ML-RPBE gives Al1 Ba1 Ga26 Hf8 Nb1 O5 (001) [I4mm] an Ead of H using RPBE of -0.04 eV.
ML-r2SCAN gives P3 Pd2 S1 (010) [Cm] an energy of adsorption of OH (r²SCAN meta-GGA) of -0.64 eV.
ML-RPBE predicts that Nb1 Se3 Y4 (201) [Cmmm] has an energy of adsorption of CO (GGA-RPBE) of -2.37 eV.
ML-r2SCAN predicts that Mo3 V2 (001) [I4/mmm] has an O adsorption energy (r2SCAN) of -2.35 eV.
ML-r2SCAN predicts that Ge2 Mo1 Ni4 Pt6 (130) [Pmmm] has a H adsorption energy (r2SCAN) of -0.74 eV.
an ML model of the study of adsorption in HSE06 (starting from r2SCAN's structures) predicts that Be2 H6 Re1 (111) [Fm-3m] has an oxygen adsorption energy calculated with the HSE06 hybrid functional of 0.14 eV.
ML-RPBE predicts that Cu2 Pt3 (11-20) [P3m1] has an energy of adsorption of CO (GGA-RPBE) of -1.66 eV.
an ML model of the study of adsorption in HSE06+D4 (starting from r2SCAN's structures) predicts that the (112) surface of ZrAgAs2 [P4/nmm] has an E_ads of CO (HSE06+D4) of -1.05 eV.
ML-r2SCAN gives Sr3 Te4 Zn1 (100) [P-43m] an O adsorption energy (r2SCAN) of 0.87 eV.
ML-r2SCAN gives the (001) surface of Y6Hf2Zr10As3N16 [C2] a H adsorption energy (r2SCAN) of -0.33 eV.
ML-RPBE predicts that As2 C3 N3 Zr8 (0001) [P-3m1] has an energy of adsorption of CO (GGA-RPBE) of -0.86 eV.
ML-RPBE gives the (011) surface of La2Pd3Ga2 [Cmcm] an energy of adsorption of CO (GGA-RPBE) of -1.00 eV.